Estimates from a network trained on simulations for possibly hypothetical materials.

O-terminated diamond(111) with a TiAl3 overlayer | ML-r2SCAN with HSE06 band edges (remark: this method failed a lab check) | ΦBn 3.0 eV
GdBiS3 (space group Cm) | ML-HSE06 | optical permittivity ε_opt 7.8
ClO8PaS2 (space group P-3m1, #164) | ML-GW (G0W0@r2SCAN) | predicted VBM–CBM gap 4.4 eV
(TeO)2SeO4 homobilayer | ML-r2SCAN+rVV10 (remark: this method failed a lab check) | interfacial work of separation 0.42 J/m²
AuCd2GaTe4(001) surface (space group I-42m, #121), from the bulk band edges | ML-r2SCAN+rVV10 | ionisation energy 4.9 eV
Al4C6Hf3 (space group R-3m, #166) | ML-r2SCAN | rigidity modulus 152 GPa
Cu6Pt3Si(151) surface (space group Cmmm, #65) | ML-RPBE | E_ads(C) from RPBE 3.0 eV
film of orthorhombic Ta5B6(010) on monoclinic NdS2(100) | ML-r2SCAN+rVV10 with HSE06 band edges (remark: this method failed a lab check; 4f levels left out) | ΦBn -0.3 eV
Be2NO3P (space group P21/m, #11), neutral O vacancy (V_O), O-rich | ML-r2SCAN+U | E_f 5.5 eV
N-terminated diamond(100) with a Ni5Ga3 overlayer | ML-r2SCAN with HSE06 band edges (remark: this method failed a lab check) | ΦBn 3.2 eV
AgMgInSe3 (space group C2221), Mg and Se on each other's sites, charge: 0 | ML-r2SCAN+rVV10 | E_f (close antisite pair) 4.7 eV
gallium-germanium-tellurium glass (12 at.% Ga, 9 at.% Ge and 79 at.% Te) | an ML model of a learned potential | dens. 5.4 g/cm³
C13H18BrNO2S(101) surface (space group P-1, #2), from the bulk band edges | ML-r2SCAN+rVV10 | ionisation energy 5.8 eV
amorphous Ta49Hf23Si19Cu9 oxynitride with 50% N | ML-r2SCAN+rVV10 (remark: a learned potential made the glass) | modulus of elasticity 141 GPa
MgGa2 on 6H-SiC(000-1) | ML-r2SCAN | γ_int 1.4 J/m²
TiZnZr4 (space group P4/mmm, #123), neutral Ti vacancy (V_Ti), Ti-rich | ML-r2SCAN | E_f 1.6 eV